Compound, Space group, Method, Index of refraction
trigonal Ag2FeAlO4, P-3m1, ML-HSE06 hybrid DFT, 2.4
tetragonal Tl2MnSnTe4, I-42m, ML-HSE06 hybrid DFT, 3.3
tetragonal ordered Ba0.8Ca0.2SnS3, P4/mmm, ML-HSE06 hybrid DFT, 2.4
trigonal K2PdN2, P-3m1, ML-r2SCAN meta-GGA, 2.4
Ca2TiO4, P21/c, "ML-HSE06, of the electrons alone, at long wavelengths", 1.8
MgMn3TiO8, Cm, "ML-HSE06, on the structure from r²SCAN+U, of the electrons alone, at long wavelengths", 2.2
AsClBr2, Ama2, "ML-HSEsol, of the electrons alone, at long wavelengths", 2.0
orthorhombic Mg2SiS4, Pnma, ML-HSE06 hybrid DFT, 2.2
monoclinic K2PdV2O7, C2/c, ML-r²SCAN and HSE06, 1.8
MgZnBe2O4, Pc, ML-HSE06 hybrid DFT, 1.8
NiHf11O24, Pmna, ML-HSE06 hybrid DFT, 2.2
B3O3N, P63/mmc, ML-r2SCAN meta-GGA, 1.64
triclinic CoRhF6, P-1, ML-HSE06 hybrid DFT, 2.0
monoclinic Ca2LuBiO6, P2_1/c, ML-HSE06 hybrid DFT, 2.0
orthorhombic Mg2ZnF6, Cmmm, ML-r²SCAN and HSE06, 1.41
tetragonal BaSiGe3O9, P-4m2, ML-HSE06 hybrid DFT, 1.7
monoclinic Y4Fe2TeS7O3, P2_1/m, ML-r²SCAN+U and HSE06, 2.8
triclinic TaAl2O6, P1, ML-r²SCAN+U and HSE06, 2.0
Fr6Si2O7, Cmmm, ML-HSE06 hybrid DFT, 1.7
AgSr4Al2B8O18Br3, P42nm, "ML-r²SCAN0, of the electrons alone, at long wavelengths", 1.65
PrVO3, P-1, ML-r²SCAN+U and HSE06, 2.2
orthorhombic Rb2LiVO4, Cmc2_1, ML-r2SCAN meta-GGA, 1.65
monoclinic Na4RuSbO6, C2, "ML-HSE06, on the structure from r²SCAN+U, of the electrons alone, at long wavelengths", 1.9
monoclinic tantalum oxide phosphate, C2, "ML-r²SCAN, of the electrons alone, at long wavelengths", 1.9
monoclinic BaLaLiO3, P2_1/m, ML-r2SCAN meta-GGA, 1.9
rhombohedral Ca2Sn(NH2)6, R-3, ML-r2SCAN meta-GGA, 1.7
CaMnAsF, P-3, ML-r²SCAN and PBEsol+U, 3.0
tetragonal Zn3Fe2O6, I4/mmm, ML-HSE06 hybrid DFT, 2.1
orthorhombic La2CuScS5, Cmc2_1, ML-r²SCAN and PBEsol+U, 3.1
orthorhombic Sc2SnO5, Amm2, ML-PBEsol+U, 2.0
trigonal TlAlSe2, P3m1, "ML-B3LYP, of the electrons alone, at long wavelengths", 2.7
triclinic HgAl2TeS3, P1, ML-r2SCAN meta-GGA, 2.5